Within ML-r²SCAN+rVV10, a-(Nb₂O₅)₀.₅₃₈(SiO₂)₀.₂₁₅(HfO₂)₀.₁₂₃(ZrO₂)₀.₁₂₃ (remark: a learned potential made the glass) is found to have a Young's modulus of 72 GPa. a-Al₂O₃–Sc₂O₃–B₂O₃ (84 mol% Al₂O₃, 9 mol% Sc₂O₃, 7 mol% B₂O₃) was studied in ML-r²SCAN+rVV10 (remark: a learned potential made the glass), where its Young's modulus equals 150 GPa. Within ML-r²SCAN+rVV10, a-Ge₅Sb₂₁Se₆₇S₇ (at.%) (remark: a learned potential made the glass) is found to have a Young's modulus of 16.9 GPa. a-ZnO–Ga₂O₃–In₂O₃ (85.1 mol% ZnO, 8.6 mol% Ga₂O₃, 6.3 mol% In₂O₃) was studied in ML-r²SCAN+rVV10 (remark: a learned potential made the glass), where its Young's modulus equals 94 GPa. a-(GeO₂)₀.₅(TiO₂)₀.₃₈₉(Nb₂O₅)₀.₁₁₁ was studied in ML-r²SCAN+rVV10 (remark: a learned potential made the glass), where its Young's modulus equals 68 GPa. Within ML-r²SCAN+rVV10, a-W₆₁N₃₉ (at.%, 2.550 g/cm3) (remark: a learned potential made the glass) is found to have a Young's modulus of 303 GPa. a-HfO₂–Y₂O₃ (90.7 mol% HfO₂, 9.3 mol% Y₂O₃) was studied in ML-r²SCAN+rVV10 (remark: a learned potential made the glass), where its Young's modulus equals 144 GPa. a-Ge₁₆As₁₈Se₆₆ (at.%) was studied in ML-r²SCAN+rVV10 (remark: a learned potential made the glass), where its Young's modulus equals 13.9 GPa. a-Si₀.₈₉B₀.₁₁O₀.₂₈N₁.₁₁ was studied in ML-r²SCAN+rVV10 (remark: a learned potential made the glass), where its Young's modulus equals 221 GPa. a-Al₂O₃–GeO₂ (72.4 mol% Al₂O₃, 27.6 mol% GeO₂) was studied in ML-r²SCAN+rVV10 (remark: a learned potential made the glass), where its Young's modulus equals 152 GPa. Within ML-r²SCAN+rVV10, a-Nb₄₇N₃₄H₁₉ (at.%, 2.331 g/cm3) (remark: a learned potential made the glass) is found to have a Young's modulus of 204 GPa. Within ML-r²SCAN+rVV10, amorphous Ge32Ga17In51 (remark: a learned potential made the glass) is found to have a Young's modulus of 50.1 GPa. a-Ge₅₁Te₂₆S₂₃ (at.%) was studied in ML-r²SCAN+rVV10 (remark: a learned potential made the glass), where its Young's modulus equals 33.1 GPa. amorphous Al52Zr40Hf8 oxide was studied in ML-r²SCAN+rVV10 (remark: a learned potential made the glass), where its Young's modulus equals 148 GPa. a-Al₀.₅₆B₀.₄₄O₀.₇₅N₀.₅ was studied in ML-r²SCAN+rVV10 (remark: a learned potential made the glass), where its Young's modulus equals 145 GPa. a-(Al₂O₃)₀.₃₁₉(HfO₂)₀.₆₁₁(Ta₂O₅)₀.₀₆₉ was studied in ML-r²SCAN+rVV10 (remark: a learned potential made the glass), where its Young's modulus equals 148 GPa.